Estimates, from a fitted model

# ML-estimated bulk modulus K [gigapascals]; ML-estimated θ_D [K]; ML-estimated atomic volume [Å³ per atom]
SbNO 27.8 232 17.89
Sc0.25Dy0.75Co3B2 209 581 10.91
AlSe 30.1 243 24.3
RbBI4 8.7 95.7 41.0
LiNa3Rh2O6 89 427 10.66
SrFe2Sb1.3As0.7 59 232 21.2
CrBr2O 23.9 198 20.9
NiRbH3 28.1 257 13.04
ScSi2HO6 80 622 11.51
CoB2 255 801 7.46
C3Ru7 312 458 11.31
Hf3Al 115 276 20.5
Ag2CuF4 58 215 13.18
CaSrSi2O6 95 538 12.91
Sr2CaCu2(SbO4)2 (I4/mmm) 101 385 13.74
Co1.99Ni0.01Si 215 519 10.88
SnAuCoSi 136 288 16.49
PH4As4O6I 19.0 212 15.79
Na3GaH6 19.1 376 12.68
K3InP2O8 52 397 14.06
S3Co3Ir3V 195 307 13.81
Fe2Eu 81 248 17.47
CoNiCa 89 315 16.15
Nb4YS8 95 372 19.32
YC3 98 425 13.07
GeCl2 (Pnma) 20.6 188 25.7
Mg3O2Se 110 593 12.87
LiPAl4O8 107 650 11.44
O0.8Te0.2 38.7 354 13.43
Cu13Si4 145 388 11.93
DyI5 10.1 99.4 44.1
Hf3Si (Fm-3m) 134 264 19.57